# Predictions of a model fitted to DFT for known or invented materials (not simulated directly)

interface of Ge<sub>1−x</sub>Sn<sub>x</sub> (x = 0.125) with Si<sub>1−x</sub>Ge<sub>x</sub> (x = 0.5625), pseudomorphic on Ge(110); ML-HSE06+SOC; predicted first layer's gap 0.291 eV
BaAgCrF6 in C2; ML-r2SCAN+U shifted to the HSE06 gap; onset of direct absorption at 1 per μm 4.99 eV